Machine-learning estimates for known or invented materials (not simulated directly).

Calculations on a magnesium dopant on a sodium site (Mg_{Na}) in Na₂PtH₆ (space group Fm-3m) with ML-r²SCAN with HSE06 band edges (remark: further charges may be stable) yield a charge-state transition level (0/+) referenced to the VBM of 4.48 eV.

Calculations on F on O's site in ZnMoTeO6 (space group P21212) with ML-r²SCAN+rVV10 with HSE06 band edges (remark: further charges may be stable) yield a charge-state transition level (0/+) referenced to the VBM of 3.27 eV.